Output of a DFT surrogate for known or invented materials (not calculations)

Calculations on monoclinic F2 In6 Li2 O9 [Cc, no. 9] with ML-r²SCAN yield a k²_max (thickness-shear mode) of 1.6 %.